Estimates for ideal, clean interfaces

compound & method & remark & work of separation [J/m²] \\
\hline
Ta2Ni(211)/LaCuOSe(100) interface & ML-estimated r2SCAN+rVV10 & this method failed a lab check: work of separation & 2.44 \\
V3Sb(100)/PbSe(100) interface & ML-estimated r2SCAN+rVV10 & this method failed a lab check: work of separation & 1.77 \\
LaRh(001)/InGaO3(0001) interface & ML-estimated r2SCAN+rVV10 & this method failed a lab check: work of separation & 3.56 \\
Nb21S8(100)/HgCdO2(11-1) interface & ML-estimated r2SCAN+rVV10 & this method failed a lab check: work of separation & 3.16 \\
K3OI(110)/Mg2Si(110) interface & ML-estimated r2SCAN+rVV10 & - & 0.24 \\
P-3m1 SrMg2As2(0001) on Cmcm La3TaO7(110) & ML-estimated r2SCAN+rVV10 & - & 0.92 \\
PdP2O6(010)/Cu2O(110) interface & ML-estimated r2SCAN+rVV10 & - & 1.15 \\
Ag(100)/AuBr(001) interface & ML-estimated r2SCAN+rVV10 & this method failed a lab check: work of separation & 0.57 \\
La2O2Te(101)/KAuO2(011) interface & ML-estimated r2SCAN+rVV10 & - & 0.91 \\
P63/mmc PtSn(10-10) on Pm-3m VTc(111) & ML-estimated r2SCAN+rVV10 & - & 3.09 \\
Na2PtO2(011)/ScVO4(101) interface & ML-estimated r2SCAN+rVV10 & - & 1.36 \\
R-3m B6P(0001) on P42/nmc HfO2(101) & ML-estimated r2SCAN+rVV10 & - & 2.32 \\
cubic La(100)/Cu3Au(100) interface & ML-estimated r2SCAN+rVV10 & - & 2.87 \\
R32 Ni3Se2(10-11) on P42/mnm ZnSb2O6(100) & ML-estimated r2SCAN+rVV10 & this method failed a lab check: work of separation & 0.73 \\
CaMoO4(001)/RuAl(110) interface & ML-estimated r2SCAN+rVV10 & this method failed a lab check: a work of adhesion's change between two substrates & 1.21 \\
P213 CoSi(110) on F-43m GaN(100) & ML-estimated r2SCAN+rVV10 & this method failed a lab check: work of separation & 3.81 \\